Rough figures, taken from calculations and perturbed at random.

The approximate r²SCAN functional places the lowest energy found relative to the nearest pair (charge +1, 3.96 Å apart) for a Re-for-W substitution paired with a S vacancy defect (Re_W–Vac_S) in 2H-WS2 (No. 194) at about 0.0 eV.
Approximate r²SCAN lowest energy found relative to the nearest pair (charge -1, 3.96 Å apart) for N on S's site next to a vacancy of W in 2H-WS2 (P63/mmc): -0.51 eV.
Applied to a F-for-O substitution paired with a F-for-O substitution (F_O–F_O) in tetragonal SrTiO3 (No. 140) (remark: sensitive to the host's soft mode; the perfect host can distort, which the reference lacks), approximate r²SCAN gives the lowest energy found relative to the nearest pair (charge +2, 3.91 Å apart) as about 0.72 eV.
Result for a C-for-N substitution paired with a Sc-for-Al substitution (C_N–Sc_Al) in AlN, approximate r²SCAN level, lowest energy found relative to the nearest pair (charge -1, 4.37 Å apart): about -0.01 eV.
Approximate r²SCAN | an As-for-Ge substitution paired with an O vacancy defect (As_Ge–Vac_O) in rutile GeO2 (No. 136) | lowest energy found relative to the nearest pair (charge +3, 3.93 Å apart) | about -0.4 eV
According to approximate r²SCAN, the lowest energy found relative to the nearest pair (charge +2, 5.37 Å apart) for a Hf-for-Al substitution paired with a Si-for-Al substitution (Hf_Al–Si_Al) in rhombohedral LaAlO3 equals about -0.06 eV.
Property: lowest energy found relative to the nearest pair (charge 0, 3.23 Å apart); system: a F-for-O substitution paired with a Li-for-Zn substitution (F_O–Li_Zn) in ZnO; approximate r²SCAN value: 0.38 eV.
Turning to a Cd-for-Ga substitution paired with a Cd-for-Ga substitution (Cd_Ga–Cd_Ga) in GaN, the approximate r²SCAN lowest energy found relative to the nearest pair (charge -2, 4.5 Å apart) amounts to about -0.4 eV.
According to approximate r²SCAN, the lowest energy found relative to the nearest pair (charge -4, 4.75 Å apart) for a C-for-O substitution paired with a Mg-for-Hf substitution (C_O–Mg_Hf) in ferroelectric orthorhombic HfO2 equals about -0.12 eV.
In the approximate r²SCAN description of In on Ga's site next to O on N's site in wurtzite GaN (P63mc), the lowest energy found relative to the nearest pair (charge +1, 3.74 Å apart) is about 0.0 eV.
Here the lowest energy found relative to the nearest pair (charge +1, 4.71 Å apart) for a N-for-O substitution paired with an O vacancy defect (N_O–Vac_O) in rutile SnO2 (No. 136) is given by approximate r²SCAN as about 1.08 eV.
Using approximate r²SCAN, we find that the lowest energy found relative to the nearest pair (charge -1, 4.76 Å apart) for a Nb-for-Sn substitution paired with a Zn-for-Sn substitution (Nb_Sn–Zn_Sn) in tetragonal rutile SnO2 is about 0.84 eV.
The entry for a Li-for-Al substitution paired with a Si-for-Al substitution (Li_Al–Si_Al) in AlN records the approximate r²SCAN lowest energy found relative to the nearest pair (charge -1, 4.37 Å apart) as about 0.47 eV.
Evaluating the lowest energy found relative to the nearest pair (charge +2, 4.54 Å apart) for a S-for-N substitution paired with a Si-for-Ga substitution (S_N–Si_Ga) in GaN with approximate r²SCAN gives about -0.45 eV.
This section concerns a Ga-for-Al substitution paired with a N-for-O substitution (Ga_Al–N_O) in θ-Al2O3 (No. 12), whose lowest energy found relative to the nearest pair (charge -1, 4.1 Å apart) in approximate r²SCAN is 0.3 eV.
